Properties predicted by machine learning for materials that may not exist (not first-principles results):

| Crystal | Theory | Remark | Threshold voltage shift [V] |
|---|---|---|---|
| amorphous SiO2/HfO2 gate stack with 50% Ga–50% Mo oxide dipole layer | ML-DFT (r2SCAN) | a learned potential made the glass; this method failed a lab check; the HfO2 is largely crystalline | -0.018 |
| amorphous SiO2/HfO2 with an oxide layer of 50% Po and 50% Na | ML-DFT (r2SCAN) | a learned potential made the glass; this method failed a lab check; the HfO2 is largely crystalline | -1.287 |
| SiO2/HfO2 (amorphous, oxide dipole layer with Cs/Sc = 50/50, Cs + Sc dose: 3.6×10¹⁴ atoms/cm²) | ML-DFT (r2SCAN) | a learned potential made the glass; this method failed a lab check; the HfO2 is largely crystalline | -1.089 |
| amorphous SiO2/HfO2 gate stack with 75% Ag–25% Sm oxide dipole layer | ML-DFT (r2SCAN) | a learned potential made the glass; this method failed a lab check; the HfO2 is largely crystalline | -0.882 |
| amorphous SiO2/HfO2 gate stack with 50% P–50% La oxide dipole layer | ML-DFT (r2SCAN) | a learned potential made the glass; this method failed a lab check; the HfO2 is largely crystalline | -0.494 |
| amorphous SiO2/HfO2 gate stack with 75% Ag–25% C oxide dipole layer | ML-DFT (r2SCAN) | a learned potential made the glass; this method failed a lab check; the HfO2 is largely crystalline | -0.923 |
| amorphous SiO2/HfO2 with a dipole layer of B oxide (3.6×10¹⁴ cations/cm²) | ML-DFT (r2SCAN) | a learned potential made the glass; this method failed a lab check; the HfO2 is largely crystalline | -0.140 |
| amorphous SiO2/HfO2 gate stack with 75% Lu–25% Ga oxide dipole layer | ML-DFT (r2SCAN) | a learned potential made the glass; this method failed a lab check; the HfO2 is largely crystalline | -0.171 |